Crystal & Space group & System & Theory & Remark & Ionization potential [eV] \\
\hline
Li₃SiTe₃(211̄) surface & P2₁/c & - & ML-r2SCAN & - & 5.17 \\
Mg₂HfO₄(110) surface & I4̄2d & - & ML-r2SCAN+U & - & 6.82 \\
CaMnS₂(112̄0) surface & P3m1 & - & ML-r2SCAN & - & 4.92 \\
bismuth oxide iodide(101̄1) surface & R3̄m & - & ML-r2SCAN+D4 & - & 6.01 \\
Gd₂MgHfO₆(001) surface & P2₁/m & - & ML-r2SCAN & - & 5.92 \\
TlCa₂TaRe₂O₁₂(010) surface & C2/c & - & ML-r2SCAN & - & 6.75 \\
Na₁₆HfTh₃Mg₈Zr₁₂N₃₂(101̄) surface & P2₁ & - & ML-r2SCAN & - & 2.93 \\
Fr₂RbScF₆(111) surface & Fm3̄m & - & ML-r2SCAN+U & - & 6.11 \\
Li₃SrP₂(201) surface & C2/m & - & ML-r2SCAN & - & 2.53 \\
LiSr₆O₆F(32̄1̄2) surface & R3̄ & - & ML-PBEsol & - & 3.64 \\
Al₃Si₂As₃(120) surface & Pmn2₁ & - & ML-r2SCAN+rVV10 & - & 5.27 \\
KAlOS & Cmcm & (010) surface & ML-r2SCAN+rVV10 & - & 4.54 \\
AgAl₃As₂Te₂(212) surface & P4 & - & ML-r2SCAN+rVV10 & - & 5.37 \\
(H₃O)SbTe₃O₁₂(011̄2) surface & R3m & - & ML-r2SCAN & - & 7.97 \\
As2Cl4 & P-1 & (001) surface & ML-r2SCAN & - & 6.62 \\
CsAlS₂(0001) surface & P6₃/mmc & - & ML-r2SCAN+rVV10 & - & 2.75 \\
Ca₂LiSbSe(101̄4) surface & P6₃/mmc & - & ML-r2SCAN+rVV10 & - & 3.67 \\
CdBeO2 & I-42d & (102) surface & ML-r2SCAN+rVV10 & - & 6.20 \\
C₅H₆ClCrNO₃(010) surface & Cc & - & ML-r2SCAN & - & 6.16 \\
Cs₂MnRu(CN)₆(111) surface & Fm3̄m & - & ML-r2SCAN & - & 4.22 \\
As₂Te₂Se(0001) surface & R3̄m & - & ML-r2SCAN+rVV10 & - & 5.04 \\
MgFeO₂(114) surface & I4₁/amd & - & ML-r2SCAN+U & - & 3.43 \\
Ra₂NiTe₃O₁₂(0001) surface & R3̄m & - & ML-r2SCAN+U & - & 4.62 \\
K₂Pd₃SnS₆(101̄1) surface & R3̄m & - & ML-r2SCAN+rVV10 & - & 4.45 \\
SrPdMo₂O₈(121) surface & P4₂/m & - & ML-r2SCAN & - & 6.62 \\
CdInAlS₄(110) surface & P4₁22 & - & ML-r2SCAN+rVV10 & - & 6.15 \\
Li₆CuB₄O₁₀(010) surface & P1̄ & - & ML-r2SCAN+U & - & 5.60 \\
BaSm₂ZnS₅(102) surface & I4/mcm & - & ML-r2SCAN & 4f levels left out & 5.30 \\
Li₃FeV₄O₁₂(100) surface & P1 & - & ML-r2SCAN & - & 4.87 \\
sodium uranyl tricarbonate(32̄1̄2) surface & R3̄ & - & ML-r2SCAN & - & 6.05 \\
AgLa₂AsSe₂(131̄) surface & Pm & - & ML-r2SCAN & - & 4.52 \\
Sr₂LaInSe₅(010) surface & Cmc2₁ & - & ML-r2SCAN & - & 5.61 \\